Estimates from a network trained on simulations for known or invented materials (not simulated directly)

Compound  Symmetry  Case  Functional  Remark  Result
orthorhombic Fe3GeSe6  Cmc21  (150) slab  ML-r²SCAN+rVV10  -  work function 5.46 eV
Be4SO7  F-43m  -  ML-HSE  -  predicted E_gap 5.72 eV
monoclinic BiYO2(O2)  P21/m  (100) slab  ML-r²SCAN  -  surface energy 1.00 J m⁻²
crystalline CdNb/a-Al2O3 interface, with 4.5 O/nm² at the interface  -  -  ML-r²SCAN  a learned potential made the glass; this method failed a lab check  WF_eff 4.28 eV
cubic Co2AuSe4  Fd-3m  (110) slab  ML-RPBE  -  E_ad of N using RPBE 1.55 eV
amorphous W0.42Pt0.39Ni0.08Si0.11  -  -  ML-r²SCAN  a learned potential made the glass  dens. 16.43 g/cm³
interface between Rh3Te2 and Si (100), with F segregated at the interface  -  -  ML-r²SCAN with HSE06 band edges  this method failed a lab check  n-type barrier height 0.66 eV
amorphous B0.9La0.1O1.5  -  -  ML-r²SCAN with HSE06's shift  a learned potential made the glass; this method failed a lab check  predicted band gap energy by the Tauc method 6.99 eV